Surrogate-model predictions

Crystal	Case	Functional	Migration barrier [eV]
monoclinic ZrO$_{2}$	Ag$_{\mathrm{i}}$ migration, neutral charge state	estimated DFT (r2SCAN)	1.97